- Pm-3m LaPd3(110) on F-43m GaN(110): ML-r2SCAN+rVV10 with HSE06 band edges (remark: this method failed a lab check) electron barrier 1.14 eV
- BaMn3S4 [P-31m]: ML-HSE06+D3 predicted band gap 2.74 eV
- Mg5Sn4Bi [P4/mmm]: ML-r²SCAN shear modulus 10.7 GPa
- amorphous Al0.85Sc0.15O1.072N0.285: ML-r2SCAN+rVV10 (remark: a learned potential made the glass) density 3.21 g/cm³